Values estimated by a neural network for possibly hypothetical materials.

With ML-r2SCAN+rVV10, we obtain for TiO$_{2}$(112) [I4$_{1}$/amd] on 1:2 ordered perovskite Ba$_{3}$MgNb$_{2}$O$_{9}$(01-11) an interface dipole of 1.52 eV.